Neural-network predictions for materials that may not exist (not simulated directly).

Crystal, Method, Remark, Ideal work of separation [J m⁻²]
interface between Sc(0001) and CeO2(111), ML-r²SCAN+rVV10, this method failed a lab check, 3.32
Ag(111) on IrO2(101) (rutile structure), ML-r²SCAN+rVV10, this method failed a lab check, 1.59
interface between W(110) and Ca-terminated CaSnO3(010), ML-r²SCAN+rVV10, this method failed a lab check, 1.44
TiAl(101) on Ta-ended Ta2N(10−11) (ε-Fe2N structure), ML-r²SCAN+rVV10, this method failed a lab check, 4.07